Estimates for ideal, clean interfaces

Calculations on Al(001) on B-ended ScB2(0001) (aluminium diboride structure) with ML-predicted r²SCAN+rVV10 (remark: this method has passed no lab check, and failed one on pairs that react) yield a work of separation of 3.94 J/m². With ML-predicted r²SCAN+rVV10, we obtain for a CoB(110)/RbLuS2(10-14) stack (remark: this method failed a lab check: work of separation) a work of separation of 1.33 J/m². With ML-predicted r²SCAN+rVV10, we obtain for an IrGe(001)/Bi2Se3(0001) stack (remark: this method failed a lab check: work of separation) a work of separation of 0.63 J/m². With ML-predicted r²SCAN+rVV10, we obtain for a HfRu(110)/YScO3(001) stack (remark: this method failed a lab check: work of separation) a work of separation of 2.65 J/m². With ML-predicted r²SCAN+rVV10, we obtain for Ta(110) on WB(110) (α-MoB structure) (remark: this method has passed no lab check, and failed one on pairs that react) a work of separation of 4.97 J/m². With ML-predicted r²SCAN+rVV10, we obtain for Fm-3m Pt(111) on F-43m ErAuSn(110) (remark: this method failed a lab check: work of separation) a work of separation of 3.7 J/m². With ML-predicted r²SCAN+rVV10, we obtain for a PtSi(100)/GeSe(100) stack (remark: this method failed a lab check: work of separation) a work of separation of 1.1 J/m². Calculations on a Pt(110)/RhTe(10-11) stack with ML-predicted r²SCAN+rVV10 yield a work of separation of 2.98 J/m². Calculations on R-3m Ti8C5(0001) on Pm-3m Ti3AlN(111) with ML-predicted r²SCAN+rVV10 yield a work of separation of 5.9 J/m². With ML-predicted r²SCAN+rVV10, we obtain for an Ir(001)/BeAl2O4(101) stack (remark: this method failed a lab check: a work of adhesion's change between two substrates) a work of separation of 1.59 J/m². Calculations on a MnPS3(001)/AlGaN2(110) [wurtzite (10-10)] stack with ML-predicted r²SCAN+rVV10 yield a work of separation of 0.58 J/m². With ML-predicted r²SCAN+rVV10, we obtain for R-3 MnTiO3(0001) on P-3m1 Mg3Sb2(0001) a work of separation of 1.44 J/m².